Estimates, from a fitted model

# ML-estimated enthalpy of formation [eV/at.]
Rb3Pr2Br9 = -2.19
Zn3Bi2 = -0.02
NaPO2F2 = -2.72
AgCS2 = 0.06
Fddd Sb2N = 0.24
CsCeF4 = -3.94
Cl6RbTiV = -1.90
KZnH3 (Pm-3m, no. 221) = -0.23
Yb15Pd = -0.14
Pd16Se7 = -0.24
CoWS4 = -0.56
CuInS = -0.40
CaFe4O6H2 = -1.72
Zr3N8 = -0.92
Gd2O2(CO3) (gadolinium oxycarbonate) = -3.11
SrZn2Ni2F10 = -2.79
Cs2Al3 = -0.10
La3NiPd3 = -0.74
MgZn = -0.12
Lu2Zr2O7 = -3.80
K2SiPdI8 = -0.79
Tl8CrO15 = -0.99
Al2GeO5 = -2.93
RbInBr4 = -1.40
SiAu2 = -0.05
Na4ZnBr6 = -1.68
PN (phosphorus mononitride) (Fm-3m, no. 225) = 0.26
PdBMo = -0.33
Bi0.34Sb1.66Se3 = -0.26
LiTaN2 (I-42d, no. 122) = -1.19
InPt = -0.55
CaCe2P3 = -1.57